formula	space group	functional	modulus of rigidity [GPa]
LaNiGa5	P4/mmm	ML-r²SCAN	46.2
BaAsF5	Pbcm	ML-r²SCAN	16.4